HgLaSrTaO6 (space group F-43m) / ML-DFT (r2SCAN) / hole mass: 1.51 m_e
Bi6TaS12 (space group R-3) / ML-DFT (r2SCAN) (remark: without LO-TO splitting) / highest zone-center phonon frequency: 352 cm-1
Cu2TiO5(01-1) (space group P-1) / ML-DFT (r2SCAN) / surface energy: 0.71 J/m2
a-SiO2/a-HfO2 interface with P–Sm oxide interlayer (cation ratio 75:25) / ML-DFT (r2SCAN) (remark: a learned potential made the glass; this method failed a lab check; the HfO2 is largely crystalline) / threshold shift: -0.457 V
amorphous Y2O3-ZrO2-TiO2 (36.6 mol% ZrO2 and 22.5 mol% TiO2, balance Y2O3) / ML-r2SCAN+rVV10 (remark: a learned potential made the glass) / density: 5.10 g/cm³
YIn3O5 (space group C2/m), temperature: 300 / ML-DFT (r2SCAN) / mean lattice thermal conductivity with one isotope of each element at 300 K by the Boltzmann equation in r2SCAN: 6.7 W/(m K)
KZrGeTe3Au2 (space group Imm2) / ML-hybrid DFT (HSE06) / estimated band gap: 0.00 eV
Sn(100) on MnP-structured IrSi(010) / ML-r2SCAN+rVV10 (remark: this method failed a lab check) / work of separation: 2.16 J/m²
C9H8BrN3O (space group P-1) / ML-DFT (r2SCAN) / estimated band gap: 3.00 eV
Sc6Pt2O (space group Immm) / ML-DFT (r2SCAN) / estimated band gap: 0.00 eV
layered hexagonal MgMoN2 / ML-DFT (r2SCAN) / formation energy: -1.08 eV/atom
In0.3125Ga0.6875As0.125Sb0.875/Al0.8125Ga0.1875Sb heterostructure, strained to InAs0.375P0.625 (001) / ML-HSE06 with spin–orbit coupling (remark: this method failed a lab check) / hole barrier from the first layer into the second: 0.38 eV